## Hf₂NNb₂Si₃ in C2/m
ML-r²SCAN results
bulk modulus: 194 GPa

## La₂Mg₃N₄ in P2₁/c
ML-r²SCAN results
bulk modulus: 113 GPa

## Cl₄CrSSeW in P1
ML-r2SCAN+U+rVV10 results
bulk modulus: 23.6 GPa

## Mo₂O₈Si in C2/c
ML-r²SCAN results
bulk modulus: 50.2 GPa